MgSiF6 [Fm-3m] by ML-HSE06 hybrid DFT → electronic dielectric constant 1.86